Rough figures, taken from calculations and perturbed at random.

Based on approximate HSE06, the dopant energy at the interface relative to that in bulk In0.25Ga0.75N for P in place of N at the interface of In0.25Ga0.75N on GaN(0001) (2.85×10¹⁴ per cm²) is estimated at about -0.12 eV.
Next is substitutional Tl on Ge or Si sites at the Si0.5Ge0.5/Si(111) interface (1.95×10¹⁴ per cm²) (remark: the alloy is an ordered stand-in), where approximate HSE06 puts the dopant energy at the interface relative to that in bulk Si0.5Ge0.5 at 0.00 eV.
Turning to substitutional Be on Ge or Si sites at the Si0.5Ge0.5/Si(001) interface (1.69×10¹⁴ per cm²) (remark: the alloy is an ordered stand-in), the approximate r2SCAN dopant energy at the interface relative to that in bulk Si0.5Ge0.5 amounts to about 0.19 eV.
Density functional theory with approximate HSE06 puts the dopant energy at the interface relative to that in bulk Si0.5Ge0.5 for the Si0.5Ge0.5/Ge(001) interface containing Na interstitials (1.55×10¹⁴ per cm²) (remark: the alloy is an ordered stand-in) at about -0.10 eV.
In this work, the segregation energy from bulk Ge for Tl in place of Ge or Si at the interface of Ge on Si(001) (0.84×10¹⁴ per cm²) at the approximate r2SCAN level is about 0.12 eV.
In this work, the dopant energy at the interface relative to that in bulk Si0.5Ge0.5 for substitutional Zn on Ge or Si sites at the Si0.5Ge0.5/Si(110) interface (0.6×10¹⁴ per cm²) (remark: the alloy is an ordered stand-in) at the approximate r2SCAN level is 0.1 eV.
Evaluating the dopant energy at the interface relative to that in bulk InP for Te_As or Te_P at the In0.5Ga0.5As/InP(001) interface (1.43×10¹⁴ per cm²) with approximate r2SCAN gives -0.12 eV.
For Fe in place of Al or Ga at the interface of AlAs on GaAs(001) (1.56×10¹⁴ per cm²), the approximate r2SCAN dopant energy at the interface relative to that in bulk AlAs is 0.0 eV.
If you need the dopant energy at the interface relative to that in bulk In0.5Ga0.5As for Cd_Al, Cd_Ga or Cd_In at the In0.5Al0.5As/In0.5Ga0.5As(001) interface (0.72×10¹⁴ per cm²), approximate r2SCAN gives 0.0 eV.
What does approximate HSE06 give for the segregation energy from bulk Si of interstitial bromine at the interface of silicon grown on (001)-oriented Si0.75Ge0.25 (1.66×10¹⁴ per cm²) (remark: the alloy is an ordered stand-in)? 0.0 eV.
Density functional theory with approximate r2SCAN puts the dopant energy at the interface relative to that in bulk Si0.5Ge0.5 for substitutional Bi on Ge or Si sites at the Si0.5Ge0.5/Si(111) interface (0.65×10¹⁴ per cm²) (remark: the alloy is an ordered stand-in) at -0.1 eV.
For the segregation energy from bulk Si of the Ge/Si(111) heterostructure with an interfacial Ge or Si atom replaced by In (1.95×10¹⁴ per cm²), approximate HSE06 yields about -0.37 eV.
Result for the In0.5Al0.5P/In0.5Ga0.5P(001) heterojunction with an interfacial Cu interstitial (0.78×10¹⁴ per cm²), approximate r2SCAN level, dopant energy at the interface relative to that in bulk In0.5Ga0.5P: -0.11 eV.
[approximate HSE06] The segregation energy from bulk Ge for the Ge/Si(111) heterostructure with an interfacial Ge or Si atom replaced by Mg (1.95×10¹⁴ per cm²) is about 0.07 eV.
The approximate r2SCAN result for the dopant energy at the interface relative to that in bulk In0.5Ga0.5P of N_As or N_P at the In0.5Ga0.5P/GaAs(001) interface (1.56×10¹⁴ per cm²) is 0.01 eV.
When interstitial hydrogen at the interface of germanium grown on (001)-oriented Si0.25Ge0.75 (1.59×10¹⁴ per cm²) (remark: the alloy is an ordered stand-in) is treated with approximate r2SCAN, the segregation energy from bulk Ge is about -0.1 eV.
In the approximate r2SCAN description of As in place of Ge or Si at the interface of Ge on Si0.25Ge0.75(001) (0.79×10¹⁴ per cm²) (remark: the alloy is an ordered stand-in), the segregation energy from bulk Ge is about 0.01 eV.
What does approximate r2SCAN give for the segregation energy from bulk Ge of interstitial O at the Ge/Si(001) interface (0.84×10¹⁴ per cm²) (remark: a nearly equal site gives another shift)? about -1.70 eV.
